These calculated values have been blurred a little, so none is exact

Within approximate HSE06, the P-vacancy pair (P_C–V_C) in 4H-silicon carbide (P6_3mc, hexagonal) is found to have a double donor level (+1/+2) below E_c of 2.51 eV.